Estimated by a model fitted to DFT

{"formula": "bcc W", "case": "vacancy-mediated H_W (V_W partner)", "xc": "ML-estimated r2SCAN", "migration energy [eV]": 1.23}
{"formula": "MgO", "sg": "Fm-3m", "case": "substitutional Cd on the Mg sublattice next to the O vacancy", "xc": "ML-HSE06", "remark": "shallow levels aren't counted", "transition level below conduction band (0/-1) [eV]": 0.27}
{"formula": "β-Ga2O3", "case": "one Li atom in place of a host Ga atom immediately neighbouring substitutional Mo on the Ga site", "xc": "ML-estimated HSE06", "remark": "shallow levels aren't counted", "+2/+1 level below the conduction band minimum [eV]": 3.39}
{"formula": "c-In2O3", "case": "extra Ni atom between lattice sites adjacent to Zr on the In sublattice", "xc": "surrogate HSE06", "remark": "shallow levels aren't counted", "transition level above valence band (+2/+1) [eV]": 1.97}
{"formula": "monoclinic HfO2", "case": "Si on O's site next to interstitial F", "xc": "ML-estimated HSE06", "remark": "shallow levels aren't counted", "transition level above valence band (+5/+3) [eV]": 1.98}
{"formula": "antiferrodistortive SrTiO3", "case": "Hf_Sr substitution paired with W substituting for Ti", "xc": "ML-HSE06", "defect-pair binding energy for Hf_Sr(+2) + W_Ti(+1) → Hf_Sr–W_Ti(+3) [eV]": -0.05}
{"formula": "rutile SnO2", "sg": "P42/mnm", "case": "nearest-neighbor pair of Sr at a Sn site and Br on the O site", "xc": "ML-predicted HSE06", "complex binding energy, Br_O(+1) + Sr_Sn(-2) → Br_O–Sr_Sn(-1) [eV]": 1.27}
{"formula": "zinc-blende ZnS", "case": "Ti_Zn bound to a nearest-neighbour Zn vacancy in charge state 0", "xc": "ML-estimated HSE06", "migration barrier [eV]": 1.55}
{"formula": "zinc-blende InP", "sg": "F-43m", "case": "substitutional Ta on the In site adjacent to B occupying one In site", "xc": "ML-HSE06", "remark": "shallow levels aren't counted", "(+2/+1) level measured from the valence band maximum [eV]": 0.97}
{"formula": "gallium monoarsenide", "case": "vanadium in an interstitial position neighboring a substitutional Y impurity at the Ga site", "xc": "ML-predicted HSE06 hybrid DFT", "remark": "shallow levels aren't counted", "(0/+) donor level below the conduction band [eV]": 0.18}
{"formula": "3C-SiC", "case": "B on C's site next to interstitial Cr", "xc": "ML-estimated HSE06", "energy released by the reaction B_C(0) + Cr_i(+3) → B_C–Cr_i(+3) [eV]": 2.07}
{"formula": "SiO2", "sg": "P3221", "case": "Ga migration by the interstitial mechanism, α-quartz, charge -1", "xc": "ML-predicted r2SCAN", "migration barrier [eV]": 0.67}
{"formula": "GaP", "case": "Si on interstitial sites in the 0 charge state, zinc-blende", "xc": "ML-estimated r2SCAN", "migration barrier [eV]": 0.8}
{"formula": "AlAs", "sg": "F-43m", "case": "interstitial Pd [0], zinc-blende", "xc": "surrogate r2SCAN", "hopping barrier for long-range diffusion [eV]": 0.5}
{"formula": "alpha-Al2O3", "sg": "R-3c", "case": "1NN complex of an empty O lattice site with the Be_Al substitutional defect", "xc": "estimated HSE06", "binding energy of the pair in charge state +1 [eV]": 2.01}
{"formula": "GaN", "sg": "P63mc", "case": "arsenic hopping via vacancies, wurtzite, on Ga's site, paired with a vacancy of Ga, charge -3", "xc": "ML-estimated r2SCAN", "migration barrier [eV]": 2.54}
{"formula": "HfSiO4", "sg": "I41/amd", "case": "Te on O's site next to a vacancy of Hf", "xc": "ML-predicted HSE06", "binding energy for Te_O(0) + v_Hf(-2) → Te_O–v_Hf(-2) [eV]": 5.43}
{"formula": "2H-WS2", "sg": "P63/mmc", "case": "extra N atom between lattice sites immediately neighbouring a single Ti atom replacing W", "xc": "ML-estimated HSE06", "charge-neutral pair binding energy [eV]": 1.51}
{"formula": "monoclinic ZrO2", "sg": "P21/c", "case": "La_Zr-Sn_Zr complex", "xc": "ML-HSE06", "remark": "shallow levels aren't counted", "transition level above valence band (-1/-3) [eV]": 4.4}
{"formula": "CuAu-I ordered InGaAs2", "sg": "P-4m2", "case": "W substituting for Ga beside substitutional Na on the In sublattice, an ordered alloy", "xc": "ML-predicted HSE06", "charge-conserving binding energy for Na_In(-2) + W_Ga(+2) → Na_In–W_Ga(0) [eV]": 1.05}
{"formula": "SiGe, ordered as zinc blende (the real alloy is random)", "case": "nearest-neighbour configuration of a single Sc atom replacing Si and a single Be interstitial", "xc": "ML-estimated HSE06", "complex binding energy, Sc_Si(-1) + Be_i(+2) → Sc_Si–Be_i(+1) [eV]": 1.06}
{"formula": "w-AlN", "case": "complex of Ge on the Al site and a Ni interstitial", "xc": "ML-HSE06", "binding energy (positive if they attract) (Ge_Al(+1) + Ni_i(+1) → Ge_Al–Ni_i(+2)) [eV]": -0.63}
{"formula": "fluorite CeO2", "case": "C_Ce-V_Ce pair", "xc": "estimated HSE06", "remark": "shallow levels aren't counted", "thermodynamic +1/0 level above the valence band [eV]": 1}
{"formula": "wurtzite ZnO", "sg": "P63mc", "case": "C interstitial beside substitutional Fe on the Zn sublattice", "xc": "surrogate HSE06", "stabilization energy of the pair in Fe_Zn(+1) + C_i(+1) → Fe_Zn–C_i(+2) [eV]": -0.02}
{"formula": "bixbyite Sc2O3", "case": "N_O-Li_i pair", "xc": "ML-predicted HSE06", "remark": "shallow levels aren't counted", "thermodynamic charge transition level (+3/+2) from the valence band [eV]": 1.54}
{"formula": "diamond cubic Si", "sg": "Fd-3m", "case": "lithium atom at an interstitial site beside bismuth in place of one silicon atom", "xc": "surrogate HSE06", "defect-pair binding energy for Bi_Si(0) + Li_i(+1) + e⁻ → Bi_Si–Li_i(0) [eV]": 0.18}
{"formula": "HfZrO4", "sg": "Pc", "case": "Cd_Zr substitutional defect next to B occupying one Zr site, an ordered alloy", "xc": "ML-estimated HSE06", "defect-pair binding energy for B_Zr(-3) + Cd_Zr(-2) → B_Zr–Cd_Zr(-5) [eV]": -0.19}
{"formula": "zinc-blende CdTe", "case": "Co on interstitial sites with charge +1", "xc": "ML-estimated HSE06", "hopping barrier for long-range diffusion [eV]": 0.51}
{"formula": "Ge", "case": "Au in interstitial configuration in charge state -1, diamond-cubic", "xc": "ML-HSE06", "rate-limiting migration barrier [eV]": 0.61}
{"formula": "bixbyite Y2O3", "case": "Al_Y-Mo_Y pair", "xc": "ML-estimated HSE06", "binding energy (attraction positive) for Al_Y(0) + Mo_Y(-1) → Al_Y–Mo_Y(-1) [eV]": 0.45}
{"formula": "YF3", "sg": "Pnma", "case": "Ta migration by the interstitial mechanism, orthorhombic, charge +3", "xc": "surrogate r2SCAN", "hopping barrier for long-range diffusion [eV]": 1.96}
{"formula": "rhombohedral LiTaO3", "case": "Ru on interstitial sites in the +2 charge state", "xc": "surrogate r2SCAN", "migration barrier [eV]": 2.52}